Estimates from a network trained on simulations for known or invented materials (not simulated directly).

ML-DFT-r2SCAN run on orthorhombic RbVO3 [No. 57] (remark: without LO-TO splitting) finished: top zone-centre optical mode = 990 cm^-1
ML-DFT-r2SCAN run on orthorhombic KMgAsO4 [No. 33] (remark: without LO-TO splitting) finished: top zone-centre optical mode = 927 cm^-1
ML-DFT-r2SCAN run on triclinic Gd8CoAl7O24 [No. 2] (remark: without LO-TO splitting) finished: top zone-centre optical mode = 754 cm^-1
ML-r2SCAN+rVV10 run on trigonal AgInP2Se6 [No. 163] (remark: without LO-TO splitting) finished: top zone-centre optical mode = 459 cm^-1
ML-r2SCAN+U run on monoclinic Sc3Co3Ge6O16 [No. 4] (remark: without LO-TO splitting) finished: top zone-centre optical mode = 795 cm^-1
ML-r2SCAN+rVV10 run on AlSiSe [R-3m] (remark: without LO-TO splitting) finished: top zone-centre optical mode = 502 cm^-1
ML-r2SCAN+U run on tetragonal Ca2W2O7 [No. 88] (remark: without LO-TO splitting) finished: top zone-centre optical mode = 844 cm^-1
ML-DFT-r2SCAN run on CrSi2N4 [Fd-3m] (remark: without LO-TO splitting) finished: top zone-centre optical mode = 929 cm^-1
ML-DFT-r2SCAN run on Sr3YRhO6 [Pmmm] (remark: without LO-TO splitting) finished: top zone-centre optical mode = 603 cm^-1
ML-r2SCAN+rVV10 run on triclinic C15H10O2 [No. 2] (remark: without LO-TO splitting) finished: top zone-centre optical mode = 3164 cm^-1
ML-r2SCAN+rVV10 run on Ca6Se5S [C2/m] (remark: without LO-TO splitting) finished: top zone-centre optical mode = 260 cm^-1
ML-r2SCAN+rVV10 run on BaAg2GeSe2S2 [C2] (remark: without LO-TO splitting) finished: top zone-centre optical mode = 378 cm^-1
ML-DFT-r2SCAN run on SrScInO4 [I-4] (remark: without LO-TO splitting) finished: top zone-centre optical mode = 680 cm^-1
ML-r2SCAN+rVV10 run on Ca2LaAgF8 [I4/mmm] (remark: without LO-TO splitting) finished: top zone-centre optical mode = 417 cm^-1
ML-r2SCAN+rVV10 run on trigonal Mg2Ga2Se4S [No. 164] (remark: without LO-TO splitting) finished: top zone-centre optical mode = 376 cm^-1
ML-DFT-r2SCAN run on orthorhombic MgGe6N8 [No. 44] (remark: without LO-TO splitting) finished: top zone-centre optical mode = 889 cm^-1